Estimated by a model fitted to DFT

| Crystal | Functional | Work of separation W$_{sep}$ [J/m²] |
|---|---|---|
| film of Ru$_7$B$_3$(0001) on Ni$_2$In$_3$(01-11) | ML-r2SCAN+rVV10 | 3.4 |
| Im-3m Li(110) on I4/mcm Nb5Ge3(211) | ML-r2SCAN+rVV10 | 2 |